These calculated values have been blurred a little, so none is exact

| Crystal | Space group | Case | Theory | Remark | Result |
|---|---|---|---|---|---|
| quartz (SiO2) | P3221 | Mg in place of one Si atom beside substitutional Al on the Si sublattice | approximate HSE06 | - | pair binding energy (Al_Si(-1) + Mg_Si(-1) → Al_Si–Mg_Si(-2)) 0 eV |
| wurtzite AlN | - | O on N's site next to a vacancy of N | approximate HSE06 | - | binding energy (Fermi level at mid-gap) -0.58 eV |
| bulk 2H-WSe2 | - | one O atom in place of a host Se atom next to Cl on the Se sublattice | approximate HSE06 | - | binding energy of the neutral pair 0.47 eV |
| wurtzite ZnO | - | nearest-neighbor pair of a Zn vacancy and substitutional Cl on the O sublattice | approximate HSE06 | - | binding energy associated with Cl_O(+1) + v_Zn(-2) → Cl_O–v_Zn(-1) 1.65 eV |
| bixbyite In2O3 | Ia-3 | Mo_In-N_O complex | approximate HSE06 | the host may rearrange around Mo_In–N_O(+4) | defect-pair binding energy for Mo_In(+3) + N_O(+1) → Mo_In–N_O(+4) -0.16 eV |
| diamond cubic Si | Fd-3m | Sn occupying one Si site adjacent to the F interstitial | approximate HSE06 | - | charge-neutral pair binding energy 0 eV |
| monoclinic HfO2 | - | one Y atom in place of a host Hf atom and Y on the Hf sublattice side by side | approximate HSE06 | - | binding energy of the complex formed via Y_Hf(-1) + Y_Hf(0) → Y_Hf–Y_Hf(-1) 0.15 eV |
| zinc-blende InP | - | Mg_In-Zn_In pair | approximate HSE06 | - | binding energy with pair and constituents neutral 0.28 eV |